Estimates, from a fitted model

% Ca5Ga4Te4O7: ML-estimated band gap = 2.3 eV
% CdIn2Te3.68S0.32: ML-estimated band gap = 1.1 eV
% CaZrO0.22S2.78: ML-estimated band gap = 2.3 eV
% BaNa2O4Si: ML-estimated band gap = 5.1 eV
% GaSnTe: ML-estimated band gap = 0.9 eV